| formula | symmetry | system | theory | remark | trap level E$_{t}$ − E$_{v}$ (−1/0) [eV] |
|---|---|---|---|---|---|
| BO$_{3}$PSr$_{3}$ | P6$_{3}$/mmc, No. 194 | C-for-P substitution (C$_\text{P}$) | ML-r2SCAN with HSE06 band edges | further charges may be stable | 1.80 |
| N$_{2}$SnZn | Pna2$_{1}$, No. 33 | Sn-on-Zn antisite defect (Sn$_\text{Zn}$) | ML-r2SCAN with HSE06 band edges | further charges may be stable | 1.90 |
| rock-salt MgO | - | N-for-O substitution (N$_\text{O}$) | ML-r2SCAN with HSE06 band edges | further charges may be stable | 2.60 |
| Ag$_{2}$O$_{7}$W$_{2}$ | P-1, No. 2 | Mn-for-W substitution (Mn$_\text{W}$) | ML-r2SCAN with HSE06 band edges | further charges may be stable | 0.98 |
| PtS$_{2}$ | Pa-3, No. 205 | Pt vacancy defect (Vac$_\text{Pt}$) | ML-r2SCAN with HSE06 band edges | further charges may be stable | 0.37 |
| CsNOTi | Pca2$_{1}$, No. 29 | Cs-on-N antisite defect (Cs$_\text{N}$) | ML-DFT-HSE06 | further charges may be stable | 2.94 |
| PbS$_{4}$Tm$_{2}$ | Pnma, No. 62 | S vacancy defect (Vac$_\text{S}$) | ML-DFT-HSE06 | further charges may be stable; 4f levels left out | 2.69 |
| BiRbSSe | R3m, No. 160 | N-for-S substitution (N$_\text{S}$) | ML-r2SCAN+rVV10 with HSE06 band edges | further charges may be stable | 0.54 |
| N$_{12}$P$_{6}$SZn$_{4}$ | I-43m, No. 217 | C-for-N substitution (C$_\text{N}$) | ML-r2SCAN with HSE06 band edges | further charges may be stable | 2.51 |
| HfLi$_{2}$N$_{3}$Sc | P2/m, No. 10 | C-for-N substitution (C$_\text{N}$) | ML-r2SCAN with HSE06 band edges | further charges may be stable | 0.53 |
| YBiSe3 | P21/m | V on Bi's site | ML-DFT-HSE06 | further charges may be stable | 1.10 |
| cubic Mo$_{2}$O$_{8}$Zr | P2$_{1}$3, No. 198 | Mn-for-Zr substitution (Mn$_\text{Zr}$) | ML-r2SCAN with HSE06 band edges | further charges may be stable | 2.64 |
| Ca2SiO4 | I4/mmm | Li on Ca's site | ML-DFT-HSE06 | further charges may be stable | 0.40 |
| Cu$_{2}$O$_{7}$Si$_{3}$ | Cmc2$_{1}$, No. 36 | Si-on-Cu antisite defect (Si$_\text{Cu}$) | ML-r2SCAN with HSE06 band edges | further charges may be stable | 2.83 |
| CuLaS$_{3}$Sr | Pnma, No. 62 | Mg-for-Cu substitution (Mg$_\text{Cu}$) | ML-DFT-HSE06 | further charges may be stable | 2.32 |
| CaAl4O7 | Pmn21 | O vacancy | ML-DD-RSH-CAM | further charges may be stable | 7.98 |
| Ba3Nb2S9 | P21/c | Nb vacancy | ML-DFT-HSE06 | further charges may be stable | 0.91 |
| Ag$_{2}$NbO$_{6}$Sb | R-3, No. 148 | Ru-for-Sb substitution (Ru$_\text{Sb}$) | ML-r2SCAN with HSE06 band edges | further charges may be stable | 1.50 |
| O$_{12}$P$_{2}$WZr$_{2}$ | Pbcn, No. 60 | N-for-O substitution (N$_\text{O}$) | ML-DFT-HSE06 | further charges may be stable | 1.97 |
| SiSr$_{2}$ | Pnma, No. 62 | Li-for-Sr substitution (Li$_\text{Sr}$) | ML-DD-RSH-CAM | further charges may be stable | 0.00 |
| double perovskite O$_{6}$Sr$_{2}$TaY | - | Al-for-Ta substitution (Al$_\text{Ta}$) | ML-r2SCAN with HSE06 band edges | further charges may be stable | 1.33 |
| At$_{2}$Ca | Fm-3m, No. 225 | interstitial H atom (H$_\text{i}$) | ML-r2SCAN with HSE06 band edges | further charges may be stable | 1.50 |
| MnP$_{4}$ | P-1, No. 2 | S-for-P substitution (S$_\text{P}$) | ML-r2SCAN with HSE06 band edges | further charges may be stable | 1.46 |
| PSSe$_{3}$Y | P-1, No. 2 | F-for-Se substitution (F$_\text{Se}$) | ML-r2SCAN+rVV10 with HSE06 band edges | further charges may be stable | 1.18 |